Er2NBr3 (space group C2/m); ML-r²SCAN; electron effective mass: 1.2 m_e
Ba14Zr7Tl4Ni7Ge8S38 (space group Cmc21); ML-r2SCAN+rVV10; electron effective mass: 1.5 m_e
zirconium molybdate (ZrMo2O8) (space group P4mm); ML-r²SCAN; electron effective mass: 0.8 m_e
La3GaN4 (space group Pmc21); ML-r²SCAN; electron effective mass: 0.7 m_e
Na2Cd3S6 (space group P-4m2); ML-r2SCAN+rVV10; electron effective mass: 0.4 m_e
BaP (space group C2/m); ML-r2SCAN+rVV10; electron effective mass: 0.6 m_e
LiZnBeAlSe4 (space group I-4); ML-r2SCAN, without spin-orbit coupling, over all directions; electron effective mass: 0.26 m_e
C3H10Li2O3 (space group P21/c); ML-r2SCAN+rVV10; electron effective mass: 1.2 m_e
GdNHBr (space group C2/c); ML-r2SCAN+rVV10; electron effective mass: 8 m_e
K2MoBr4F2 (space group C2/m); ML-r2SCAN+U+rVV10; electron effective mass: 14 m_e
K13InPb27 (space group R3m); ML-r²SCAN; electron effective mass: 0.5 m_e
KYMnS3 (space group Cmcm); ML-r2SCAN+rVV10; electron effective mass: 2.6 m_e
C11H14N2O (space group C2/c); ML-r2SCAN+rVV10; electron effective mass: 5 m_e
Cu2Br3F (space group C2/m); ML-r2SCAN+rVV10; electron effective mass: 5 m_e
AlAsSe3 (space group Cmc21); ML-r²SCAN; electron effective mass: 0.5 m_e
Na2Al4O7 (space group F-43m); ML-r2SCAN+rVV10; electron effective mass: 0.4 m_e
Na6O2IBr (space group P4/mmm); ML-r2SCAN+rVV10; electron effective mass: 0.3 m_e
sodium trithiophosphate (Na3POS3) (space group Pnma); ML-r²SCAN; electron effective mass: 0.8 m_e
MgZnSn2As4 (space group I-4); ML-r2SCAN+rVV10; electron effective mass: 0.07 m_e
MgNi3V2O8(OH)2 (space group R-3m); ML-r2SCAN+U; electron effective mass: 11 m_e
Sr2AuO3 (space group Cmcm); ML-r2SCAN+U; electron effective mass: 1.1 m_e
UO2(NbO3)2 (space group P21/c); ML-r²SCAN; electron effective mass: 15 m_e
Al2FeAg3F12 (space group P4/nmm); ML-r2SCAN+rVV10; electron effective mass: 29 m_e
Gd5Ru2O12 (space group C2/m); ML-r²SCAN; electron effective mass: 11 m_e